Calculated results with some random noise added

crystal & symmetry & system & theory & remark & transition level above valence band (-2/-4) [eV] \\
\hline
monoclinic HfO2 & P21/c & Si on Hf's site next to a vacancy of O & approximate DFT-HSE06 & some electrons of Si_Hf–v_O(-4) may be the host's own & 5.22 \\